Ba2Sr3CaS6 (C2/m) by ML-r²SCAN+rVV10 -> elastic constant (C33) 88 GPa
NiRh2Zn3 (P4/mmm, no. 123) by ML-DFT-r2SCAN -> elastic constant (C33) 243 GPa
SrLaAg2Sb2 (P-3m1, no. 164) by ML-r²SCAN+rVV10 -> elastic constant (C33) 68 GPa
HoInSn (P4/m, no. 83) by ML-DFT-r2SCAN -> elastic constant (C33) 107 GPa
Ti6RhSi (Cmmm, no. 65) by ML-DFT-r2SCAN -> elastic constant (C33) 199 GPa
La2Au (P4/nmm, no. 129) by ML-DFT-r2SCAN -> elastic constant (C33) 65 GPa
Ba4BiSb5Pt2Au2 (P4/nbm) by ML-DFT-r2SCAN -> elastic constant (C33) 89 GPa
SnRuGe (Pnma, no. 62) by ML-DFT-r2SCAN -> elastic constant (C33) 215 GPa